Within an ML model of a dielectric-dependent hybrid with spin–orbit coupling, a β-(InxGa1−x)2O3 (x = 0.25)/β-(AlxGa1−x)2O3 (x = 0.75) heterostructure on β-Al0.25In0.25Ga1.5O3(−201) (remark: this method failed a lab check) is found to have a barrier height for electrons going from β-In0.5Ga1.5O3 to β-Al1.5Ga0.5O3 of 1.3 eV.
melt-quenched amorphous 47HfO2·23SiO2·17SrO·13ZrO2 was studied in ML-r2SCAN+rVV10 (remark: a learned potential made the glass), where its formation energy equals -3.5 eV atom⁻¹.
Within ML-RPBE, the (101) facet of IrPuSi [Pnma, #62] is found to have a DFT (RPBE) adsorption energy for H* of -0.5 eV.
Within ML-r2SCAN+rVV10, Fd-3m TiW (100) [bcc (100)]/I41/a SrZnF4 (001) (remark: this method failed a lab check) is found to have a work of separation W_sep of 1.6 J/m^2.
Within ML-r2SCAN, the ZrO2/Pd3Al interface, interfacial oxygen 2 nm⁻² (remark: a learned potential made the glass) is found to have a rigid work of separation of 2.5 J/m^2.
Within ML-r2SCAN, Mg3Au2Ti2Sc [Amm2, #38] is found to have a bulk elastic modulus of 86 GPa.
Within ML-r2SCAN+rVV10, Pt3Sn(111) on Ta-ended TaN(10−11) (tungsten carbide structure) (remark: this method failed a lab check) is found to have a work of separation W_sep of 4.4 J/m^2.
Ga18Mo2Cu3 [Fd-3m, #227] was studied in ML-r2SCAN, where its shear modulus μ equals 49 GPa.
RuIr3Sn7Zr4 [R-3c, #167] was studied in ML-r2SCAN, where its bulk elastic modulus equals 134 GPa.
the GaN (000-1)/TiCo2Ga interface was studied in ML-r2SCAN with HSE06 band edges (remark: this method failed a lab check), where its ΦBn equals 0.8 eV.
Within ML-r2SCAN, the (001) facet of NbEuBa2O6 [C2/c, #15] is found to have an ionization potential (IP) of 3.5 eV.
Within ML-r2SCAN+rVV10, amorphous W39Sr37Hf24 oxide (remark: a learned potential made the glass) is found to have a Young's modulus (Y) of 53 GPa.
the Al2O3 (0001) (corundum structure)–Sb (0001) interface was studied in ML-r2SCAN+rVV10 (remark: this method failed a lab check), where its work of separation W_sep equals 0.4 J/m^2.
Within ML-r2SCAN with HSE06 band edges, substitutional Li on the Mg site in Zn3MgSe4 [P-43m, #215] (remark: further charges may be stable) is found to have a donor level (+1/0) above Ev of 0.2 eV.
Within ML-r2SCAN, the (201) facet of CuMg2 [P4/nmm, #129] is found to have an E_surf of 1.0 J/m^2.
Within ML-r2SCAN, CsGeNbS5 [P-1, #2] (remark: without LO-TO splitting) is found to have an ω_max(Γ) of 459 cm^-1.